Estimated by a model fitted to DFT

Bi2Ru2O7(100)/MgSc2S4(100) stack
functional: ML-estimated r2SCAN+rVV10
remark: this method failed a lab check: work of separation
interface separation energy: 1.09 J/m²